Surrogate-model predictions

w-aluminum nitride, Na_Al–Mnᵢ center | ML-HSE06 hybrid DFT (remark: shallow levels aren't counted) | transition level above valence band (+2/+1): 0.98 eV
cubic yttrium oxide (Ia3̄), Sn_Y–Va_Y center | ML-estimated HSE06 hybrid DFT | binding energy (positive if they attract) (Sn_Y(+1) + v_Y(+1) → Sn_Y–v_Y(+2)): 0.52 eV
monoclinic ordered Hf₀.₅Zr₀.₅O₂ (Pc), B_Hf–Sr_Hf center, chemically ordered alloy | ML-predicted HSE06 hybrid DFT | binding energy (positive if they attract) (between neutral defects): 1.8 eV
α-quartz silica, Be_Si–S_O center | ML-estimated HSE06 hybrid DFT | binding energy (positive if they attract) (Be_Si(+1) + S_O(+2) → Be_Si–S_O(+3)): 6.73 eV
bixbyite scandium oxide (Ia3̄), diffusion of the Hf_Sc-Va_Sc complex, q=-2 | ML-r2SCAN meta-GGA | migration barrier: 2.95 eV
rhombohedral perovskite lanthanum aluminate, P_Al–Si_Al center | ML-predicted HSE06 hybrid DFT (remark: shallow levels aren't counted) | transition level above valence band (0/-1): 5.29 eV
Al2O3 (C2/m), Hf migration by the interstitial mechanism, θ-phase, charge +1 | estimated r2SCAN meta-GGA | migration barrier: 1.44 eV
cuprite cuprous oxide (Pn3̄m), migration of the aluminum interstitial, q=+3 | ML-HSE06 hybrid DFT | migration barrier: 0.79 eV
2H-MoS2 (P63/mmc), vacancy of S next to interstitial Li | estimated HSE06 hybrid DFT | binding energy (positive if they attract) (Fermi level at mid-gap): 0.69 eV
HfSiO4 (I41/amd), Br migration by the interstitial mechanism, zircon-type, charge +3 | surrogate r2SCAN meta-GGA | migration barrier: 1.08 eV
beta-Ga2O3 (C2/m), Si on O's site next to W on Ga's site | surrogate HSE06 hybrid DFT | binding energy (positive if they attract) (Si_O(0) + W_Ga(+2) → Si_O–W_Ga(+2)): 1.03 eV
CuAu-I ordered In₀.₅Ga₀.₅As, Nb_In–Oᵢ center, chemically ordered alloy | surrogate HSE06 hybrid DFT | binding energy (positive if they attract) (Nb_In(+2) + O_i(0) → Nb_In–O_i(+2)): 0.34 eV
baddeleyite (zirconia), As_Zr–La_Zr center | ML-estimated HSE06 hybrid DFT | binding energy (positive if they attract) (As_Zr(+1) + La_Zr(-1) → As_Zr–La_Zr(0)): 0.73 eV
diamond-cubic Ge (Fd-3m), Ga on Ge's site next to Sb on Ge's site | surrogate HSE06 hybrid DFT | binding energy (positive if they attract) (Fermi level at mid-gap): 0.44 eV
diamond-cubic silicon (Fd3̄m), diffusion of the Ru_Si-Va_Si complex, q=-1 | surrogate HSE06 hybrid DFT | migration barrier: 1.58 eV
wurtzite ZnO (P63mc), Ca on Zn's site next to Mo on Zn's site | surrogate HSE06 hybrid DFT | binding energy (positive if they attract) (Fermi level at mid-gap): 0.08 eV
wurtzite GaN (P63mc), P on N's site next to Zr on Ga's site | estimated HSE06 hybrid DFT | binding energy (positive if they attract) (P_N(0) + Zr_Ga(+1) → P_N–Zr_Ga(+1)): -0.21 eV
3C-silicon carbide (F4̄3m), migration of the nickel interstitial, q=+2 | ML-HSE06 hybrid DFT | migration barrier: 2.9 eV
B3 aluminum arsenide, Ba_Al–Be_Al center | surrogate HSE06 hybrid DFT | binding energy (positive if they attract) (Ba_Al(0) + Be_Al(-1) → Ba_Al–Be_Al(-1)): 0.48 eV
CaF2 (Fm-3m), K on Ca's site next to Mg on Ca's site | surrogate HSE06 hybrid DFT (remark: shallow levels aren't counted) | transition level above valence band (+1/0): 1.02 eV
BAs (F-43m), Au migration by the interstitial mechanism, zinc-blende, charge -1 | ML-predicted r2SCAN meta-GGA | migration barrier: 1.16 eV
zincblende zinc selenide (F4̄3m), migration of the iron interstitial, q=+1 | ML-r2SCAN meta-GGA | migration barrier: 0.38 eV
rutile titanium dioxide (P4₂/mnm), migration of the vanadium interstitial, q=+2 | estimated HSE06 hybrid DFT | migration barrier: 1.39 eV
α-tin monoxide, Cl_O–Mn_Sn center | ML-estimated HSE06 hybrid DFT | binding energy (positive if they attract) (Fermi level at the valence band's top): 0.02 eV
3C-gallium phosphide, Mo_Ga–N_P center | estimated HSE06 hybrid DFT | binding energy (positive if they attract) (Mo_Ga(-1) + N_P(0) → Mo_Ga–N_P(-1)): 0.55 eV
zircon-type ZrSiO₄ (I4₁/amd), migration of the indium interstitial, q=+3 | surrogate r2SCAN meta-GGA | migration barrier: 0.36 eV
wurtzite beryllium oxide (P6₃mc), migration of the arsenic interstitial, q=+3 | ML-r2SCAN meta-GGA | migration barrier: 2.33 eV
monoclinic hafnium oxide, Ag_Hf–F_O center | ML-predicted HSE06 hybrid DFT | binding energy (positive if they attract) (Fermi level at the host's own trapped hole's level): 0.14 eV
fluorite-type nickel disilicide (Fm3̄m), diffusion of the Ag_Si-Va_Si complex | surrogate r2SCAN meta-GGA | migration barrier: 1.89 eV
cubic carbon (Fd3̄m), N_C–Liᵢ center | surrogate HSE06 hybrid DFT | binding energy (positive if they attract) (N_C(0) + Li_i(+1) → N_C–Li_i(+1)): 1.38 eV
hexagonal germanium dioxide, Fe_Ge–Ti_Ge center | ML-estimated HSE06 hybrid DFT | binding energy (positive if they attract) (Fermi level at the conduction band's bottom): 0.12 eV
zincblende gallium arsenide, C_As–Fᵢ center | ML-HSE06 hybrid DFT | binding energy (positive if they attract) (between neutral defects): 1.14 eV